Values estimated by a neural network for possibly hypothetical materials:

amorphous Ta56Ga29Sc15 oxide was studied in ML-r2SCAN with HSE06's shift (remark: a learned potential made the glass; this method failed a lab check), where its predicted Tauc gap equals 4.86 eV. P16H12BrNO5Th (space group P-1) was studied in ML-hybrid DFT (HSE06), where its predicted energy gap equals 3.17 eV. Within ML-r2SCAN+rVV10, the ordered GeTe0.25Se0.75 (01-12) surface (space group R-3m) (from the bulk band edges) is found to have an ionisation energy of 4.35 eV. Sn on P's site in NaP (space group P212121) was studied in ML-DD-RSH-CAM (remark: further charges may be stable), where its (0/−) acceptor level above the valence band equals 0.77 eV. amorphous B22Ag6Se42Te30 was studied in ML-r2SCAN with HSE06's shift (remark: a learned potential made the glass; this method failed a lab check), where its predicted Tauc gap equals 1.01 eV. Li6NICl2 (space group C2/m) was studied in ML-DFT (r2SCAN), where its formation energy from the elements equals -1.28 eV/atom. NiDySb2 (space group P4/nmm) was studied in ML-DFT (r2SCAN), where its bulk modulus equals 81 GPa. Within ML-DFT (r2SCAN), In5As (space group P-62m) is found to have a formation energy from the elements of 0.03 eV/atom. Within ML-r2SCAN+rVV10, the Mg6N2Te3 (11-26) surface (space group R-3c) is found to have a surface energy of 0.82 J m⁻². a Nd(0001) (P6_3/mmc)/KCl(100) (Fm-3m) stack was studied in ML-r2SCAN+rVV10 (remark: this method failed a lab check), where its work of separation equals 0.39 J m⁻². V2PtS7 (space group C2/m) was studied in ML-DFT (r2SCAN), where its formation energy from the elements equals -0.68 eV/atom. TiMo2NiP4 (space group P-3m1) was studied in ML-DFT (r2SCAN), where its formation energy from the elements equals -0.81 eV/atom. non-crystalline Si0.7Al0.18La0.12O1.439N0.274 was studied in ML-hybrid DFT (HSE06) (remark: a learned potential made the glass), where its predicted band gap including tail states equals 4.76 eV. Within ML-DFT (r2SCAN), Ni at infinite dilution in Rh (space group P6_3/mmc) is found to have a solution energy E_sol (elemental solute reference) of 0.16 eV. Within ML-DFT (r2SCAN), the Pt7Al2Gd3 (10-17) surface (space group R-3m) is found to have a ΔE_H2O* (r2SCAN) of -1.03 eV. Within ML-r2SCAN with HSE06's shift, non-crystalline 53.3Ta2O5-36.1SnO2-10.7Bi2O3 (mol%) (remark: a learned potential made the glass; this method failed a lab check) is found to have a predicted Tauc gap of 4.33 eV. Within ML-r2SCAN, from the Fermi surface, LuSi (space group Pnma) is found to have a mean plasma energy ħω_p of 4.03 eV. Within ML-r2SCAN+rVV10, Ir(001) on LaGaO3(100) (remark: this method failed a lab check) is found to have a work of separation of 2.01 J m⁻². Vacancy-mediated nickel self-diffusion in NiCl2 (space group R-3m) (ion charge: 2, path: the easiest) was studied in ML-r2SCAN+U+rVV10 on a learned potential's paths, where its activation energy for migration equals 1.09 eV. Cu2Sb on AlGaAs2(001) was studied in ML-DFT (r2SCAN), where its interfacial energy σ equals 0.72 J m⁻². Within ML-r2SCAN+rVV10 with HSE06 band edges, Pd on Se's site in La3CuSnSe7 (space group P63) (in the growth that favours it most) (remark: further charges may be stable) is found to have a defect formation enthalpy with the Fermi energy at midgap of 1.71 eV. Al2Ca3O6 (space group I4/mmm) was studied in ML-PBE0, where its high-frequency relative permittivity equals 3.19. FeLa2Sb3 (space group P-62m) was studied in ML-hybrid DFT (HSE06), where its predicted energy gap equals 0.00 eV. Within ML-HSE06 with spin–orbit coupling, the junction between In0.25Al0.75P0.4375Sb0.5625 and Zn0.3125Cd0.6875S0.4375Se0.5625, pseudomorphic on InP(110) (remark: this method failed a lab check) is found to have a valence band offset ΔEv (positive if lower in Zn0.3125Cd0.6875S0.4375Se0.5625) of 1.26 eV.